Estimates for ideal, clean interfaces

Nb3Pt(100) [Pm-3n]/Pd7Se2(10-1) [P21/c] interface
functional: surrogate r2SCAN+rVV10
ideal work of separation (W_sep): 4.2 J/m²

R-3m CaCN2(01-12) on Pnma GdAlO3(100)
functional: surrogate r2SCAN+rVV10
ideal work of separation (W_sep): 1.8 J/m²